Estimates for ideal, clean interfaces

When Ni (100) [Fm3̄m] on top of PaAs₂ (001) [P4/nmm] is calculated with surrogate r2SCAN+rVV10, the work of separation W_sep is 3.21 J/m².
We ran surrogate r2SCAN+rVV10 on PtCoO₂ (0001) [R3̄m] on top of ZnSe (100) [F4̄3m] (remark: this method failed a lab check: work of separation) and found that its work of separation W_sep is 2.91 J/m².
We ran surrogate r2SCAN+rVV10 on Pd₁₃Te₃ (111) [Fd3̄m] on top of CaCd₂As₂ (0001) [P3̄m1] (remark: this method failed a lab check: work of separation) and found that its work of separation W_sep is 2.13 J/m².
We ran surrogate r2SCAN+rVV10 on RhTe (101̄0) [P6₃/mmc] on top of ErSb (100) [Fm3̄m] and found that its work of separation W_sep is 0.75 J/m².
When LaB₆ (111) [Pm3̄m] on top of CuInSe₂ (103) [I4̄2d] is calculated with surrogate r2SCAN+rVV10 (remark: this method failed a lab check: work of separation), the work of separation W_sep is 0.98 J/m².
We ran surrogate r2SCAN+rVV10 on TiGa₃ (001) [I4/mmm] on top of NaN₃ (011̄2) [R3̄m] (remark: this method failed a lab check: work of separation) and found that its work of separation W_sep is 0.83 J/m².
We ran surrogate r2SCAN+rVV10 on Sc₅Si₃ (0001) [P6₃/mcm] on top of Nb (111) [Im3̄m] and found that its work of separation W_sep is 3.71 J/m².
When ZrSiSe (001) [P4/nmm] on top of MgCu₂ (100) [Fd3̄m] is calculated with surrogate r2SCAN+rVV10, the work of separation W_sep is 1.2 J/m².